Learned estimates of DFT results (not calculations).

Task: estimate the ML-HSE06 hybrid DFT result for NaCuZr2F11 (#12).
Answer: estimated E_gap 5.07 eV

Task: estimate the ML-r2SCAN+rVV10 result for Rh(111) [Fm-3m] deposited on MoB(001) [I4_1/amd] (remark: this method failed a lab check).
Answer: ideal work of separation 5.15 J/m^2

Task: estimate the ML model of the study of adsorption in HSE06 (starting from r2SCAN's structures) result for the (102) surface plane of LaGaCuSn2 (#129).
Answer: O adsorption energy (HSE06) -0.74 eV

Task: estimate the ML-r2SCAN meta-GGA result for ScCa (#221) (remark: without LO-TO splitting).
Answer: highest-frequency Γ mode without LO–TO splitting 180 cm^-1

Task: estimate the ML-r2SCAN meta-GGA result for the (132) surface plane of Cu6Zn2Ga (#12).
Answer: specific surface energy 1.29 J/m^2

Q: What does ML-r2SCAN meta-GGA give for the (102) surface plane of Nd2Zn2Pd4B (#123)?
A: The specific surface energy is 1.20 J/m^2.

Q: What does ML-r2SCAN+rVV10 with HSE06 band edges give for Na replacing Cd in Cd2SeS (#115) (at the allowed chemical potentials that minimize its formation energy) (remark: further charges may be stable)?
A: The defect formation energy at mid-gap is 0.73 eV.

Task: estimate the ML-r2SCAN meta-GGA result for Ti4Zn4Cu7GePt4 (#11).
Answer: shear modulus μ 54 GPa

Q: What does ML-r2SCAN meta-GGA give for NaCu2Nb4O12 (#71)?
A: The bulk elastic modulus is 199 GPa.

Q: What does ML-r2SCAN meta-GGA give for Ag3Zn7Ga2 (#10)?
A: The bulk elastic modulus is 85 GPa.

Task: estimate the ML-r2SCAN meta-GGA result for GaB4N5 (#156) (temperature: 300).
Answer: isotropic average of the lattice thermal conductivity tensor at 300 K without isotopic disorder (phonon Boltzmann equation, r2SCAN meta-GGA) 106 W/m·K

Task: estimate the ML-r2SCAN meta-GGA result for the (11-1) surface plane of Ca4ZrTi3Si4O20 (#2).
Answer: ionization energy 6.74 eV